Predictions of a model fitted to DFT for real and hypothetical materials (not first-principles results):

Formula, Method, Electron barrier [eV]
interface between V(110) and Na2O(111), ML-r2SCAN+rVV10 with HSE06 band edges, 2.3
interface between Cd(0001) and Li2CO3(001), ML-r2SCAN+rVV10 with HSE06 band edges, 3.4
In(101) on Al2O3(100) (β-gallia structure), ML-r2SCAN+rVV10 with HSE06 band edges, 2.4
interface between Ni(001) and SrO(001), ML-r2SCAN+rVV10 with HSE06 band edges, 2.1
interface between Pt(001) and Li3PO4(010), ML-r2SCAN+rVV10 with HSE06 band edges, 4.9
Pd(001) on Ca-ended CaZrO3(010) (orthorhombic perovskite structure), ML-r2SCAN+rVV10 with HSE06 band edges, 2.6
interface between TiAl(101) and ZnF2(100), ML-r2SCAN+rVV10 with HSE06 band edges, 1.1
Zr(0001) on LiTaO3(11−20) (lithium niobate structure), ML-r2SCAN+rVV10 with HSE06 band edges, 0.9